Surrogate-model predictions

compound, symmetry, system, method, remark, result
4H-SiC, -, Co at a site normally held by C directly beside the Cl-on-Si substitution, ML-estimated HSE06, shallow levels aren't counted, (0/-1) level measured from the valence band maximum 2.43 eV
monoclinic ZrO2, P21/c, one H atom in an interstitial position and an extra Cu atom between lattice sites side by side, surrogate HSE06, shallow levels aren't counted, +2/0 level relative to the VBM 3.64 eV
ferroelectric orthorhombic HfO2, -, Ba on Hf's site next to N on O's site, surrogate HSE06, shallow levels aren't counted, position of the 0/-1 level above the VBM 2.19 eV
wurtzite GaN, -, Sn atom occupying a Ga site beside a F_N substitution, estimated HSE06, shallow levels aren't counted, position of the +3/+1 level above the VBM 1.44 eV
tetragonal SrTiO3, -, complex of a Cu atom occupying a Ti site and interstitial Li, surrogate HSE06, shallow levels aren't counted, -1/-2 charge-state transition energy above the VBM 1.8 eV
α-quartz SiO2, P3221, complex of arsenic substituting for oxygen and a phosphorus atom occupying a silicon site, ML-estimated HSE06, shallow levels aren't counted, transition level for +3/+2 relative to the VBM 0.4 eV
Si-I, -, substitutional Pd impurity complexed with interstitial vanadium, ML-HSE, shallow levels aren't counted, trap level Et − Ev (-/0) 0.93 eV
cubic Y2O3, Ia-3, 1NN complex of a vacancy on the O sublattice with Sn occupying one Y site, estimated HSE06, shallow levels aren't counted, "+3/+2 level, VBM-referenced 2.72 eV"
HfZrO4, Pc, "interstitial Fe next to interstitial O, an ordered alloy", ML-HSE06, shallow levels aren't counted, location of ε(+2/+1) above the valence band edge 1.83 eV
AlN (aluminum nitride), -, vanadium interstitial neighboring substitutional niobium on the aluminum site, surrogate hybrid DFT (HSE06), shallow levels aren't counted, charge-state transition level (+2/+3) referenced to the VBM 2.06 eV
alpha-Al2O3, R-3c, Mg on the Al sublattice immediately neighbouring the Mo_Al substitutional defect, estimated HSE06, shallow levels aren't counted, ε(+2/+1) referenced to the valence band edge 2.05 eV
bulk 2H-WSe2, -, silver in place of one tungsten atom next to rhenium replacing a tungsten atom, estimated HSE06, shallow levels aren't counted, 0/-1 ionization level above the VBM 0.54 eV